Machine-learning estimates for possibly hypothetical materials:

| Crystal | Space group | System | Method | Remark | Ionization energy [eV] |
|---|---|---|---|---|---|
| MgPdF6 (10-17) surface | R-3 | from the bulk band edges | ML-r2SCAN meta-GGA | - | 10.28 |
| GaCuSe2 (0 0 1) surface | Pnma | from the bulk band edges | ML-HSE06 hybrid DFT | - | 5.56 |
| Ca3GeSeO5 | P-1 | (1-10) surface, from the bulk band edges | ML-r2SCAN meta-GGA | - | 4.62 |
| ThOS (2 1 0) surface | P213 | from the bulk band edges | ML-r2SCAN meta-GGA | - | 5.91 |
| AgAlTe2 (0 1 1) surface | Pmc21 | from the bulk band edges | ML-HSE06 hybrid DFT | - | 5.41 |
| P2O3 | P3121 | (01-11) surface, from the bulk band edges | ML-HSE06 hybrid DFT | - | 6.64 |
| CsDySe2 (10-11) surface | R-3m | from the bulk band edges | ML-HSE06 hybrid DFT | 4f levels left out | 4.41 |
| CaS3 | C222 | (101) surface, from the bulk band edges | ML-HSE06 hybrid DFT | - | 5.39 |
| CaC2 (3 1 -1) surface | C2/m | from the bulk band edges | ML-HSE06 hybrid DFT | - | 6.05 |
| Er2O2Se (10-10) surface | P-3m1 | from the bulk band edges | ML-HSE06 hybrid DFT | 4f levels left out | 6.15 |
| Ba2MoS2O3 (1 1 1) surface | C2 | from the bulk band edges | ML-HSE06 hybrid DFT | - | 5.32 |
| MgPtF6 (0001) surface | R-3 | from the bulk band edges | ML-HSE06 hybrid DFT | - | 11.19 |
| LuGaO3 (10-14) surface | R-3c | from the bulk band edges | ML-r2SCAN meta-GGA | - | 7.22 |
| AgIrFe4O8 (1 0 0) surface | C2/m | from the bulk band edges | ML-r²SCAN+U | - | 4.67 |
| Ba2BiFeSe5 | Pnma | (100) surface, from the bulk band edges | ML-HSE06 hybrid DFT | - | 5.74 |
| Li5TlO4 | Pmmn | (010) surface, from the bulk band edges | ML-HSE06 hybrid DFT | - | 6.14 |